ML-r²SCAN with HSE06 band edges gives silver incorporated on the potassium sublattice in KHF2 (space group I4/mcm) (in the growth that favours it most) (remark: further charges may be stable) a ΔEf(q = 0) with the Fermi energy at the VBM of 0.4 eV.